crystal & symmetry & functional & predicted E$_g$ [eV] \\
\hline
orthorhombic NaSn$_2$N$_3$ (sodium tin nitride) & #36 & ML-evGW0 & 2.07 \\
La₁₀H₁₀AgN₃Te₅ & P1̄, #2 & ML-HSE06 & 1.64 \\
triclinic C$_8$H$_{12}$FN$_7$O$_3$ & #2 & ML-HSE06 & 4.35 \\
orthorhombic C$_{15}$H$_{17}$FGd$_2$O$_2$ & #65 & ML-HSE06 & 4.24 \\
RhH3 & R-3c & ML-evGW0 & 1.16 \\
tetragonal HgSb$_2$Te$_4$ & #82 & ML-DD-RSH-CAM with spin-orbit coupling & 0.48 \\
rhombohedral Ba$_3$Al$_3$SnS$_8$ (barium aluminum tin sulfide) & #148 & ML-HSE06 & 1.10 \\
triclinic C$_8$H$_9$I$_3$O$_2$Te & #2 & ML-HSE06 & 2.14 \\
monoclinic Ga$_2$Sn$_2$O$_5$ (gallium tin oxide) & #13 & ML-HSE06 & 2.71 \\
Ag2Zn3O4 & P-3m1 & ML-HSE06 & 0.99 \\
cubic Zr$_3$As$_4$ (zirconium arsenide) & #220 & ML-HSE06 & 0.00 \\
Mg14HgCuO16 & P4/mmm & ML-HSE06 & 2.30 \\
TlLiPaSe3 & P21/m & ML-HSE06 & 2.00 \\
monoclinic LaBiOS$_2$ & #12 & ML-HSE06 & 2.08 \\
Co4ZnO5 & Immm & ML-HSE06 & 2.96 \\
tetragonal MgHf$_2$Pd$_3$ intermetallic & #123 & ML-HSE06 & 0.00 \\